ML-r2SCAN with HSE06's shift predicts that P-Nb-O-N glass (cation ratio P:Nb = 84:16, N/(N+O) = 0.42) (remark: a learned potential made the glass; this method failed a lab check) has an estimated Tauc gap of 3.39 eV. ML-r2SCAN with HSE06's shift gives hafnium titanium silicon zirconium oxide glass (Hf0.77Ti0.13Si0.05Zr0.05O2) (remark: a learned potential made the glass; this method failed a lab check) an estimated Tauc gap of 4.38 eV. ML-r2SCAN with HSE06's shift predicts that amorphous Hf81Ni10Sr9 oxide (remark: a learned potential made the glass; this method failed a lab check) has an estimated Tauc gap of 4.99 eV. ML-r2SCAN with HSE06's shift gives TiAsSe glass (atomic ratio Ti:As:Se = 60:20:20) (remark: a learned potential made the glass; this method failed a lab check) an estimated Tauc gap of 2.78 eV. ML-r2SCAN with HSE06's shift predicts that amorphous Te48Nb33Zr13Ga6 oxide (remark: a learned potential made the glass; this method failed a lab check) has an estimated Tauc gap of 3.76 eV. ML-r2SCAN with HSE06's shift gives SiScBCaOx glass (Si:Sc:B:Ca = 57:18:15:10) (remark: a learned potential made the glass; this method failed a lab check) an estimated Tauc gap of 6.36 eV. ML-r2SCAN with HSE06's shift predicts that BaZrOx glass (Ba:Zr = 58:42) (remark: a learned potential made the glass; this method failed a lab check) has an estimated Tauc gap of 4.90 eV. ML-r2SCAN with HSE06's shift gives Sb–Te–Se glass (43 at.% Sb, 22 at.% Te and 35 at.% Se) (remark: a learned potential made the glass; this method failed a lab check) an estimated Tauc gap of 0.94 eV. ML-r2SCAN with HSE06's shift predicts that amorphous B33Sb32Te35 (remark: a learned potential made the glass; this method failed a lab check) has an estimated Tauc gap of 0.78 eV. ML-r2SCAN with HSE06's shift predicts that Sn–Ge–Te glass (9 at.% Sn, 42 at.% Ge and 49 at.% Te) (remark: a learned potential made the glass; this method failed a lab check) has an estimated Tauc gap of 0.30 eV. ML-r2SCAN with HSE06's shift predicts that amorphous Sb42Ge27Te21Se10 (remark: a learned potential made the glass; this method failed a lab check) has an estimated Tauc gap of 0.30 eV. ML-r2SCAN with HSE06's shift predicts that amorphous Ge3Te56Se41 (remark: a learned potential made the glass; this method failed a lab check) has an estimated Tauc gap of 0.68 eV.